The numbers that follow are not calculations or measurements: all are machine-learned estimates of what the specified method would give. Some random noise has been added.

Surrogate HSE06 defect-pair binding energy (all species neutral, positive for attraction) for germanium with the Cr_Ge substitutional defect sitting right next to interstitial Ti: 2.6 eV.
Surrogate HSE06 pair binding energy for the 1NN complex of an empty La lattice site with In occupying one La site in La2O3 (P-3m1) (remark: all defects neutral): 0.3 eV.
The surrogate r2SCAN segregation energy for the C49-TiSi2/Ge(001) heterointerface hosting substitutional B (remark: an idealized interface) is -0.54 eV.
Here the pair binding energy for C on the Hf sublattice directly beside interstitial Li in HfO2 (P21/c) (remark: all defects neutral) is given by surrogate HSE06 as 1.7 eV.
Note that the surrogate HSE06 pair binding energy (neutral charge states, negative if unbound) for the Al adatom directly beside Au at a site normally held by Mo in monolayer MoS2 is 4.1 eV.
Next is a single Mg atom replacing Ge in the first coordination shell of Zn occupying one Si site in SiGe (F-43m), where surrogate HSE06 puts the pair stabilization energy (energy saved by combining two neutral defects into a neutral complex) at 1.4 eV.
For an overlayer of Pd(111) on RuO2(110) (rutile structure) with Ti at a coverage of 0.83 ML at the buried interface (remark: not checked against measurements), the surrogate r2SCAN relaxed separation energy per unit area is about 3.56 J/m2.
